Estimated by a model fitted to DFT

crystal & space group & system & theory & remark & result \\
\hline
monoclinic HfO2 & P21/c & N substituting for O as a nearest neighbour of a single N interstitial & surrogate HSE06 & shallow levels aren't counted & +6/+4 level below the conduction band minimum 5.16 eV \\
θ-Al2O3 & C2/m & Ga-on-O substitution and an extra Cl atom between lattice sites on neighbouring sites & estimated HSE06 & shallow levels aren't counted & energy of the +3/+2 transition below the conduction band bottom 4.81 eV \\